Machine-learning estimates for real and hypothetical materials (not simulated directly)

Q: What does ML-DFT-HSE06 give for amorphous silicon aluminum yttrium oxynitride (Al/(Si+Al+Y) = 0.28, Y/(Si+Al+Y) = 0.15, N/(N+O) = 0.36) (remark: a learned potential made the glass)?
A: The predicted bandgap with tail states is 4.5 eV.

Q: What does ML-DFT-r2SCAN give for amorphous silicon magnesium oxynitride (Mg/(Si+Mg) = 0.33, N/(N+O) = 0.21) (remark: a learned potential made the glass)?
A: The predicted bandgap with tail states is 3.6 eV.